Learned estimates of DFT results for materials that may not exist (not first-principles results)

We ran ML-HSE06 on Be₃SiTe₈Zn [C2/c, no. 15] and found that its predicted minimum vertical band gap in the presence of SOC is 1.4 eV.
When CaCuS₂ScTe [Cmcm, no. 63] is calculated with ML-HSE06, the predicted minimum vertical band gap in the presence of SOC is 0.9 eV.
When B₂CCaS [P3m1, no. 156] is calculated with ML-HSE06, the predicted minimum vertical band gap in the presence of SOC is 1.7 eV.
We ran ML-r2SCAN+rVV10 on S₅Sr₂TlY [Cmc2₁, no. 36] and found that its predicted minimum vertical band gap in the presence of SOC is 1.2 eV.
We ran ML-r2SCAN on HgO₅SiSn [C2/c, no. 15] and found that its predicted minimum vertical band gap in the presence of SOC is 2.3 eV.
When IO₆RaY [P312, no. 149] is calculated with ML-HSE06, the predicted minimum vertical band gap in the presence of SOC is 4.2 eV.
We ran ML-r2SCAN+rVV10 on I₂NbTe₂ [C2/m, no. 12] and found that its predicted minimum vertical band gap in the presence of SOC is 0.9 eV.
We ran ML-HSE06 on HfLi₂MgS₂Se₂ [P2₁, no. 4] and found that its predicted minimum vertical band gap in the presence of SOC is 2.2 eV.
We ran ML-HSE06 on Na₂O₆TeZr [P3m1, no. 156] and found that its predicted minimum vertical band gap in the presence of SOC is 4.5 eV.
We ran ML-HSE06 on BeSb₂Sr₂ [Pnma, no. 62] and found that its predicted minimum vertical band gap in the presence of SOC is 0.9 eV.
When CeS₆Th₂ [I4₁/amd, no. 141] is calculated with ML-HSE06, the predicted minimum vertical band gap in the presence of SOC is 1.7 eV.
We ran ML-r2SCAN on BaNb₂O₁₄Si₄ [Cmm2, no. 35] and found that its predicted minimum vertical band gap in the presence of SOC is 3.9 eV.
We ran ML-r2SCAN+rVV10 on Ga₆Sb₃Se₆Y [P6₃mc, no. 186] and found that its predicted minimum vertical band gap in the presence of SOC is 0.7 eV.
We ran ML-HSE06 on In₃NaRb₂Te₆ [Fmmm, no. 69] and found that its predicted minimum vertical band gap in the presence of SOC is 1.7 eV.
We ran ML-HSE06 on Be₄O₅Te [I4/m, no. 87] and found that its predicted minimum vertical band gap in the presence of SOC is 2.1 eV.
When BaCs₂Se₄Th [P2/m, no. 10] is calculated with ML-HSE06, the predicted minimum vertical band gap in the presence of SOC is 2.5 eV.
We ran ML-HSE06 on Cd₂GeO₆Pb [R3, no. 146] and found that its predicted minimum vertical band gap in the presence of SOC is 1.7 eV.
We ran ML-r2SCAN+rVV10 on Bi₇Ge₂K₇O₁₇ [P4/nmm, no. 129] and found that its predicted minimum vertical band gap in the presence of SOC is 0.9 eV.
We ran ML-r2SCAN on InO₃Sc [Pc, no. 7] and found that its predicted minimum vertical band gap in the presence of SOC is 3.4 eV.
When BiMo₂NiO₈ [P1, no. 1] is calculated with ML-r2SCAN, the predicted minimum vertical band gap in the presence of SOC is 0.7 eV.
When BiCl₂I [Cm, no. 8] is calculated with ML-HSE06, the predicted minimum vertical band gap in the presence of SOC is 2.2 eV.
When Au₄CsCuP₂ [I4̄m2, no. 119] is calculated with ML-r2SCAN+rVV10, the predicted minimum vertical band gap in the presence of SOC is 0.6 eV.
We ran ML-r2SCAN+rVV10 on Fr2LiCeBr6 [Fm-3m] and found that its predicted minimum vertical band gap in the presence of SOC is 1.6 eV.
When Ag₃K₅P₈Pa₃Rb [R3̄m, no. 166] is calculated with ML-r2SCAN+rVV10, the predicted minimum vertical band gap in the presence of SOC is 0.9 eV.
When Hf₃MgO₅PdS₄ [C2/m, no. 12] is calculated with ML-HSE06, the predicted minimum vertical band gap in the presence of SOC is 1.2 eV.
When PbC(AsO4)2 [C2/m] is calculated with ML-HSE06, the predicted minimum vertical band gap in the presence of SOC is 4.8 eV.
We ran ML-HSE06 on V2ZnFe2S6 [Amm2] and found that its predicted minimum vertical band gap in the presence of SOC is 1.3 eV.
When O₁₂TeU₂W [P2₁/c, no. 14] is calculated with ML-r2SCAN, the predicted minimum vertical band gap in the presence of SOC is 2.1 eV.
We ran ML-HSE06 on AgP₄Zn [P2₁/c, no. 14] and found that its predicted minimum vertical band gap in the presence of SOC is 1.3 eV.
We ran ML-HSE06 on Ag2InSbTe4 [Pmn21] and found that its predicted minimum vertical band gap in the presence of SOC is 1.0 eV.
When C₉H₁₀AsNO₄ [P1̄, no. 2] is calculated with ML-r2SCAN, the predicted minimum vertical band gap in the presence of SOC is 3.3 eV.
We ran ML-r2SCAN on LuO₆Rb₃Sb₂ [P3̄m1, no. 164] and found that its predicted minimum vertical band gap in the presence of SOC is 3.4 eV.